According to ML-r2SCAN, Cr1 Ge1 K2 S5 Sc1 (P-1) has a hole mass of 2.01 m_e. According to ML-r²SCAN+rVV10, Cl59 P3 Pb2 Re6 Sr8 (P1) has a hole mass of 23.5 m_e. At the ML-r²SCAN+U level, Cu2 O11 Ta4 (R-3c) shows a hole mass of 4.8 m_e. According to ML-r²SCAN+rVV10, As2 Bi1 P3 Sr9 (P-42m) has a hole mass of 1.04 m_e. According to ML-r²SCAN+rVV10, I4 S1 Tl6 (P4/mnc) has a hole mass of 0.43 m_e. At the ML-r2SCAN level, Ba1 N7 Si4 Y1 (P6_3mc) shows a hole mass of 1.92 m_e. According to ML-r²SCAN+rVV10, LiAgCu2Br4 (I-42m) has a hole mass of 2.14 m_e. At the ML-r2SCAN level, As2 O7 Si2 (P3) shows a hole mass of 3.6 m_e. At the ML-r²SCAN+rVV10 level, SnCl4 (Pca21) shows a hole mass of 7.7 m_e. According to ML-r2SCAN, Li2CeY2Se6 (C2/m) has a hole mass of 1.20 m_e. At the ML-r²SCAN+rVV10 level, KTl3Br4 (Cmmm) shows a hole mass of 0.45 m_e. According to ML-r2SCAN, Al1 Hg1 In5 P4 S1 Te3 (P2_1/c) has a hole mass of 0.63 m_e. According to ML-r²SCAN+rVV10, Eu1 H4 O8 P2 (P1) has a hole mass of 40 m_e. At the ML model of a calculation of effective masses (r²SCAN on HSE06's structure, without spin-orbit coupling) level, ZnZrN2 (P3m1) shows a mean hole mass of 0.71 mₑ. According to ML-r²SCAN+rVV10, Ge4 Mg1 Se5 (P-1) has a hole mass of 0.43 m_e. At the ML-r2SCAN level, Ge2 S1 Te1 (Pmc2_1) shows a hole mass of 0.242 m_e. At the ML-r²SCAN+rVV10 level, C10H7F3O3 (P-1) shows a hole mass of 8.6 m_e. According to ML-r2SCAN, As2 In9 O12 P1 (I4_1md) has a hole mass of 2.98 m_e. At the ML-r²SCAN+rVV10 level, Ag1 Na1 Te3 Ti1 (P2_1/m) shows a hole mass of 0.49 m_e. At the ML-r²SCAN+rVV10 level, Cd8 O8 S3 Se4 Sr8 Te1 (P3m1) shows a hole mass of 0.92 m_e. At the ML-r2SCAN level, F4 La2 O1 (R-3m) shows a hole mass of 3.5 m_e. According to ML-r2SCAN, Ag2HgGeS4 (Pna21) has a hole mass of 1.37 m_e. According to ML-r²SCAN+rVV10, Sb4Se3S3 (Pmc21) has a hole mass of 1.18 m_e. At the ML-r2SCAN level, As1 Ba3 Cs1 O10 W1 (P2_1) shows a hole mass of 11.2 m_e. According to ML-r²SCAN+U, Cl6 Pu1 Rb1 Sr1 (P-31c) has a hole mass of 48 m_e. According to ML-r2SCAN, Li5 Lu1 O19 Tb2 W4 (I4/mmm) has a hole mass of 3.01 m_e. According to ML-r2SCAN, BaSn(PO4)2 (C2/c) has a hole mass of 3.7 m_e. According to ML-r2SCAN, CsLi3Lu4C8O24 (P21) has a hole mass of 18.2 m_e. According to ML-r2SCAN, CsH3As4Se12 (Imm2) has a hole mass of 1.80 m_e. At the ML-r²SCAN+rVV10 level, C13H8CoN7S (P2_1/m) shows a hole mass of 5.0 m_e. According to ML-r²SCAN+U+rVV10, F6 K3 Se2 V1 (C2/m) has a hole mass of 6.2 m_e. According to ML-r2SCAN, Li4Sc3BiS8 (R-3m) has a hole mass of 0.68 m_e.